Rough figures, taken from calculations and perturbed at random

formula; symmetry; case; functional; remark; result
θ-Al2O3; C2/m; N on O's site; approximate HSE; -; acceptor level (0/−) below E_c 4.37 eV
wurtzite AlN; P6₃mc; nearest-neighbor Zr_Al–Zr_Al pair; approximate HSE; -; acceptor level (0/−) below E_c 0.45 eV
baddeleyite-type HfO₂; -; nearest-neighbor Lu_Hf–N_O pair; approximate HSE; "the host may rearrange around Lu_Hf–N_O(+4); the host may rearrange around Lu_Hf–N_O(+3)"; transition level (4+/3+) below E_c 5.14 eV
rutile O₂Sn; -; nearest-neighbor In_Sn–Hᵢ pair; approximate HSE; -; donor ionization energy (+/0) 2.5 eV